| Crystal | Space group | Theory | Estimated E$_{gap}$ [eV] |
|---|---|---|---|
| O$_{16}$Sc$_4$V$_3$Zn$_7$ | P2/m | ML-DFT-HSE06 | 1.34 |
| (PH4)Cl·3HF | P1 | ML-DFT-HSE06 | 6.77 |